Estimates, from a fitted model

For each compound: ML-estimated refractive index; ML-estimated formation enthalpy [eV atom⁻¹]; ML-estimated Debye temperature [K]; ML-estimated static dielectric constant
europium titanium niobium oxide (EuTiNbO6) is 2.24, -3.3, 470, 34
potassium lead chloride (KPbCl3) is 1.85, -1.6, 160, 18
cesium gallium hafnium oxide (CsGaHfO4) is 1.78, -2.9, 300, 10
cesium barium cobalt fluoride (CsBaCo2F7) is 1.50, -2.9, 290, 8
NaCo0.02Hg0.98H4Cl3O2 (space group #62) is 1.65, -1.1, 180, 6.9
strontium neodymium cobalt oxide (Sr0.23Nd1.77CoO4) (space group #139) is 2.22, -3.0, 400, 26
F4 H2 Ni3 O2 is 1.64, -1.8, 460, 6.4
TbInS3 (space group Pnma) is 2.81, -1.5, 270, 20